Formula & Symmetry & Case & Method & Remark & Result \\
\hline
GaZnAgS3(010) surface & Cm, #8 & - & ML-r2SCAN meta-GGA & - & ionization potential 6.05 eV \\
Pb3InI3Br2Cl4 & P-3, #147 & - & ML-HSE06+D3 & - & estimated VBM–CBM gap 2.93 eV \\
Tl3Al3P2S11(100) surface & Pca2_1, #29 & - & ML-r2SCAN+D4 & - & ionization potential 5.90 eV \\
IrLaZr2(010) surface & Pnma, #62 & - & ML-r2SCAN+rVV10 & - & vacuum work function 3.13 eV \\
AlGa2N3 & Imm2, #44 & Sr-for-Ga substitution & ML-r2SCAN with HSE06 band edges & further charges may be stable & E(0/1-) - E_VBM 1.16 eV \\
Cr3C2N & P-62m & neutral N vacancy, N-rich & ML-r2SCAN meta-GGA & - & formation energy E_f 2.65 eV \\
NaNi33Cu2Zn22AlGe5 & Amm2 & (100) surface & ML-RPBE & - & ΔE_O (RPBE) 0.13 eV \\
Mg6Ca2BaN6(10-13) surface & P6_3/mmc, #194 & from the bulk band edges & ML-r2SCAN meta-GGA & - & ionization potential 2.71 eV \\
GdRhCu & Imma & - & ML-r2SCAN meta-GGA & - & formation energy from the elements -0.53 eV/atom \\
MgTa on amorphous SiO2 & - & - & ML-r2SCAN meta-GGA & a learned potential made the glass; this method failed a lab check & Φ_m,eff 3.36 eV \\
GdK3F6(100) surface & P2_1/c, #14 & from the bulk band edges & ML-HSE06 hybrid DFT & - & ionization potential 8.18 eV \\
Ca10Si3Ge2Te10Se6S4 & Pmm2, #25 & - & ML-r2SCAN+rVV10 & - & estimated VBM–CBM gap 0.78 eV \\